* TbDy3Al8 in R3m, #160: ML-DFT-r2SCAN bulk modulus K 86 GPa
* KSrRhCl6 in P-31c, #163: ML-r²SCAN+rVV10 bulk modulus K 20.4 GPa
* TbNa3Fe4O12 in Im-3: ML-r²SCAN+U bulk modulus K 163 GPa
* Co3Sn6RuSe6 in R-3, #148: ML-DFT-r2SCAN bulk modulus K 87 GPa